Estimated by a model fitted to DFT

formula & theory & remark & work of separation [J m-2] \\
\hline
Im-3m Fe(110) on P63/m Si3N4(0001) & ML-estimated r²SCAN+rVV10 & this method failed a lab check: work of separation & 3.21 \\
La(111) on MoSi2(001) (molybdenum disilicide structure) & ML-estimated r²SCAN+rVV10 & this method has passed no lab check, and failed one on pairs that react & 3.33 \\
I4/mcm Co2B(211) on Im-3m Mo(110) & ML-estimated r²SCAN+rVV10 & - & 5.18 \\
Ti$_{5}$Se$_{4}$(110) [I4/m]/Ge(110) [Fd$\bar{3}$m] junction & ML-estimated r²SCAN+rVV10 & this method failed a lab check: work of separation & 1.09 \\
CuAl(10$\bar{1}$) [C2/m]/BiAlO$_{3}$(11$\bar{2}$0) [R3c] junction & ML-estimated r²SCAN+rVV10 & this method failed a lab check: work of separation & 2.07 \\
YN(100) [Fm$\bar{3}$m]/Si$_{3}$Ge(110) [P$\bar{4}$m2] [diamond structure (100)] junction & ML-estimated r²SCAN+rVV10 & - & 1.6 \\
Fm-3m Ni(110) on Pm-3n Nb3Sn(100) & ML-estimated r²SCAN+rVV10 & - & 4.32 \\
CaSO$_{4}$(001) [Cmcm]/Nb$_{2}$O$_{5}$(001) [C2/c] junction & ML-estimated r²SCAN+rVV10 & - & 0.56 \\